## (001)-oriented Ba2(O2)Br2 surface (C2/m)
ML-r²SCAN results
surface energy: 0.08 J/m2

## Na2In2Sb2I (Immm), (105) surface
ML-r2SCAN+rVV10 results
surface energy: 0.35 J/m2

## (0001)-oriented Ni4H3 surface (R-3m)
ML-r2SCAN+rVV10 results
surface energy: 1.31 J/m2

## MgNi (P4/nmm), (001) surface
ML-r²SCAN results
surface energy: 0.69 J/m2

## (211)-oriented Cr4P3 surface (I-43d)
ML-r²SCAN results
surface energy: 1.27 J/m2

## (110)-oriented BaSi5Al7 surface (Imm2)
ML-r²SCAN results
surface energy: 0.79 J/m2

## (001)-oriented Na5SiBiAs2 surface (Pnma)
ML-r²SCAN results
surface energy: 0.31 J/m2

## CsKSnSe2S (C2/m), (111) surface
ML-r2SCAN+rVV10 results
surface energy: 0.26 J/m2

## Sc2ZrRe3Os2 (R-3m), (13-41) surface
ML-r²SCAN results
surface energy: 2.73 J/m2

## (010)-oriented Cs5Ba4Ta4O16 surface (Cmmm)
ML-r2SCAN+rVV10 results
surface energy: 0.12 J/m2

## (101)-oriented CaAsO2I surface (P2_1/m)
ML-r²SCAN results
surface energy: 0.25 J/m2

## (110)-oriented BeGe2P2 surface (I-4m2)
ML-r²SCAN results
surface energy: 1.09 J/m2

## (0001)-oriented ScPd2Be3 surface (P6/mmm)
ML-r²SCAN results
surface energy: 1.93 J/m2

## (-122)-oriented C10H16N4O7Zn surface (P-1)
ML-r2SCAN+rVV10 results
surface energy: 0.25 J/m2

## (210)-oriented MgAl2In surface (Fm-3m)
ML-r²SCAN results
surface energy: 0.64 J/m2

## Ce2Rh2O7 (Fd-3m), (110) surface
ML-r²SCAN results
surface energy: 1.48 J/m2

## (100)-oriented Ag2S surface (Ama2)
ML-r2SCAN+rVV10 results
surface energy: 0.48 J/m2

## (10-10)-oriented TlRh12Sb11Se12 surface (P3)
ML-r2SCAN+rVV10 results
surface energy: 1.30 J/m2

## (22-3)-oriented BaYAuTeSe2 surface (C2/m)
ML-r2SCAN+rVV10 results
surface energy: 0.54 J/m2

## (10-13)-oriented Hf9B12Bi4 surface (P-62m)
ML-r²SCAN results
surface energy: 1.25 J/m2

## (22-1)-oriented Cs3RbTh2I2Br10 surface (C2)
ML-r2SCAN+rVV10 results
surface energy: 0.19 J/m2

## (21-30)-oriented Th12C7 surface (P31m)
ML-r²SCAN results
surface energy: 1.11 J/m2

## (110)-oriented Tl12Si5O16 surface (I23)
ML-r²SCAN results
surface energy: 0.25 J/m2

## (110)-oriented Sc6Al2C surface (Fm-3m)
ML-r²SCAN results
surface energy: 1.59 J/m2